Machine-learning estimates, not calculations

Within ML-estimated r2SCAN+rVV10, PtSe2 (0001) deposited on cubic GaN (110) (remark: this method failed a lab check: work of separation) is found to have a work of separation of 0.54 J/m².
Within ML-estimated r2SCAN+rVV10, ThRh3 (100) deposited on GdSb (100) is found to have a work of separation of 3.7 J/m².
Within ML-estimated r2SCAN+rVV10, Zr5Te6 (10-10) deposited on CaH2 (001) (remark: this method failed a lab check: work of separation) is found to have a work of separation of 0.55 J/m².
Within ML-estimated r2SCAN+rVV10, P-6m2 NbN(10-12) on P6/mmm TaB2(10-11) is found to have a work of separation of 3.61 J/m².
Within ML-estimated r2SCAN+rVV10, Mo (100) deposited on NbAs2 (10-1) is found to have a work of separation of 3.43 J/m².
Im-3m Cr(100) on P6/mmm VB2(10-12) was studied in ML-estimated r2SCAN+rVV10, where its work of separation equals 4.79 J/m².
Within ML-estimated r2SCAN+rVV10, Ir (001) on a CrB-structured TaB (101) substrate (remark: this method has passed no lab check, and failed one on pairs that react) is found to have a work of separation of 5.18 J/m².
NaF (100) deposited on RbF (100) was studied in ML-estimated r2SCAN+rVV10, where its work of separation equals 0.25 J/m².
Be (10-10) deposited on cubic ZrO2 (111) was studied in ML-estimated r2SCAN+rVV10 (remark: this method failed a lab check: work of separation), where its work of separation equals 1.02 J/m².
Within ML-estimated r2SCAN+rVV10, BeSe (100) deposited on RbAlF4 (001) is found to have a work of separation of 0.16 J/m².
HoTl (110) deposited on Ta (110) was studied in ML-estimated r2SCAN+rVV10, where its work of separation equals 3.11 J/m².
Within ML-estimated r2SCAN+rVV10, Pca21 ZrO2(100) on Fm-3m PrN(100) is found to have a work of separation of 1.74 J/m².